AlCoSi7Ni2Pt2 [P4/mmm] by ML-r2SCAN => formation enthalpy -0.45 eV per atom
thorium pyrophosphate (ThP2O7) [Pca2_1], (111) surface by ML-r2SCAN+U => ionization energy 7.15 eV